Machine-learning estimates, not calculations

surrogate r2SCAN predicts that Ta_Zn–V_Zn pair with charge +1 in ZnTe (zinc-blende) has a kinetic barrier to long-range diffusion of 1.6 eV. ML-HSE06 gives Mg substituting for Si paired with the Cr_C substitutional defect at nearest-neighbour distance in 4H-SiC (space group P63mc) (remark: shallow levels aren't counted) a transition level for -1/-2 relative to the VBM of 2.87 eV. ML-predicted HSE06 predicts that a nearest-neighbor pair of Ta replacing a Zn atom and Mg substituting for Zn in zinc-blende ZnS has a binding energy of the pair in charge state +1 of 0.09 eV. surrogate HSE06 gives La on O's site next to interstitial Cl in hexagonal La2O3 (space group P-3m1) a binding energy associated with La_O(+3) + Cl_i(-1) → La_O–Cl_i(+2) of 1.47 eV. surrogate r2SCAN gives Bi on interstitial sites, q = +1 in AlAs (zinc-blende) a kinetic barrier to long-range diffusion of 1.22 eV. ML-HSE06 predicts that Al on C's site next to interstitial Cu in cubic diamond (C) has a binding energy (positive if they attract) (Al_C(-1) + Cu_i(+1) → Al_C–Cu_i(0)) of 1.73 eV. surrogate HSE06 gives As on O's site next to Ca on Zr's site in monoclinic ZrO2 (remark: shallow levels aren't counted) a E(0/-1) − E_VBM of 2.76 eV. surrogate HSE06 predicts that the O_As-Cl_i pair in zinc-blende BAs has a neutral-state association energy of 2.24 eV.